# Learned estimates of DFT results for materials that may not exist (not calculations)

formula, space group, functional, direction-averaged linear expansion coefficient α_L(300 K) computed with the r2SCAN functional [10⁻⁶/K]
AgCu6ScZr5Te12, "P-31m, #162", "ML-r2SCAN+rVV10, quasi-harmonic to first order", 16.2
Cd23Zn3Ce3, "Immm, #71", "ML-r2SCAN, quasi-harmonic to first order", 20.4